Estimated by a model fitted to DFT

Q: What does estimated HSE06 give for the P_Hf-F_i pair in monoclinic HfO2 (P21/c) (remark: shallow levels aren't counted)?
A: The position of the +2/+1 level above the VBM is 0.29 eV.

Task: estimate the ML-estimated HSE06 result for a nearest-neighbor pair of a vacant gallium site and a vacancy on the gallium site in wurtzite GaN.
Answer: energy released by the reaction v_Ga(-2) + v_Ga(-2) → v_Ga–v_Ga(-4) -0.75 eV

Task: estimate the ML-HSE06 result for the 1NN complex of interstitial F with Mg occupying one Si site in 4H-SiC.
Answer: binding energy (positive if they attract) (Mg_Si(0) + F_i(+1) → Mg_Si–F_i(+1)) 1.86 eV

Task: estimate the surrogate HSE06 result for As at a site normally held by O immediately neighbouring a single Sr atom replacing Zr in monoclinic ZrO2 (P21/c).
Answer: binding energy (positive if they attract) (As_O(+5) + Sr_Zr(-2) → As_O–Sr_Zr(+3)) 2.84 eV